Surrogate-model predictions

zinc-blende GaAs (space group F-43m), interstitial Cr next to interstitial Li; ML-estimated hybrid DFT (HSE06); binding energy (positive if they attract) (Fermi level at the valence band's top) -0.29 eV
alpha-Al2O3, carbon-chlorine pair (C_i–Cl_O); ML-estimated hybrid DFT (HSE06) (remark: shallow levels aren't counted); transition level below conduction band (0/-1) 3.21 eV
alpha-quartz O2Si, lithium-copper pair (Li_i–Cu_i); estimated hybrid DFT (HSE06); binding energy (positive if they attract) (Fermi level at the conduction band's bottom) -0.05 eV
monoclinic O2Zr (space group P2_1/c), vacancy-silver pair (V_Zr–Ag_Zr); surrogate hybrid DFT (HSE06) (remark: shallow levels aren't counted); transition level above valence band (-4/-5) 2.49 eV
4H-SiC (space group P63mc), Sn on Si's site next to interstitial Mn; ML-hybrid DFT (HSE06); binding energy (positive if they attract) (between neutral defects) 0.04 eV
anatase O2Ti (space group I4_1/amd), manganese-tungsten pair (Mn_i–W_Ti); ML-predicted hybrid DFT (HSE06); binding energy (positive if they attract) (W_Ti(+2) + Mn_i(+3) → W_Ti–Mn_i(+5)) -0.39 eV
wurtzite GaN (space group P63mc), Li on Ga's site next to a vacancy of Ga; ML-hybrid DFT (HSE06); binding energy (positive if they attract) (Li_Ga(-2) + v_Ga(0) → Li_Ga–v_Ga(-2)) 0.45 eV
monoclinic HfO2, nitrogen-lutetium pair (N_O–Lu_Hf); ML-hybrid DFT (HSE06); binding energy (positive if they attract) (Lu_Hf(-1) + N_O(+2) → Lu_Hf–N_O(+1)) 0.68 eV